Estimates for ideal, clean interfaces

Crystal  Method  Remark  Result
hexagonal Zr5Si3(10-11)/rhombohedral RbTbS2(10-14) stack  surrogate r²SCAN+rVV10  this method failed a lab check: work of separation  work of separation (WoS) 1.49 J m⁻²
orthorhombic Nb2C(100)/rhombohedral Ti8C5(01-15) stack  surrogate r²SCAN+rVV10  -  work of separation (WoS) 4.09 J m⁻²
cubic GdSb(100)/rhombohedral Bi4Se3(0001) stack  surrogate r²SCAN+rVV10  -  work of separation (WoS) 0.7 J m⁻²
tetragonal HfH2(101)/tetragonal BaTiO3(100) stack  surrogate r²SCAN+rVV10  this method failed a lab check: work of separation  work of separation (WoS) 2.03 J m⁻²
trigonal Ta2N(11-2-1)/orthorhombic Cu3Sn(100) stack  surrogate r²SCAN+rVV10  -  work of separation (WoS) 2.88 J m⁻²
hexagonal Lu(0001)/cubic Cu2O(110) stack  surrogate r²SCAN+rVV10  this method failed a lab check: work of separation  work of separation (WoS) 3.35 J m⁻²
Ti(0001) on TiC(110) (rock salt structure)  surrogate r²SCAN+rVV10  this method has passed no lab check, and failed one on pairs that react  interfacial cleavage energy 5.69 J m⁻²
Pm-3m ScPt(110) on Fm-3m LaBi(100)  surrogate r²SCAN+rVV10  -  work of separation (WoS) 1.62 J m⁻²
orthorhombic Ba3GeO(010)/cubic K3OI(100) stack  surrogate r²SCAN+rVV10  -  work of separation (WoS) 0.9 J m⁻²
hexagonal Hf(10-10)/tetragonal SrGa4(112) stack  surrogate r²SCAN+rVV10  -  work of separation (WoS) 2.6 J m⁻²
CuPd(110)/YPO4(100) (zircon type) interface  surrogate r²SCAN+rVV10  this method failed a lab check: a work of adhesion's change between two substrates  interfacial cleavage energy 0.85 J m⁻²
Pbam Bi2Al4O9(100) on Fm-3m Rb2Se(110)  surrogate r²SCAN+rVV10  -  work of separation (WoS) 0.81 J m⁻²